Q: What does ML-r2SCAN give for Cs3Ca2RuN3O3 (P21)?
A: The mean-field critical temperature is 41 K.

Task: estimate the ML-r2SCAN result for BaCo2Se4 (I4/m).
Answer: mean-field critical temperature 581 K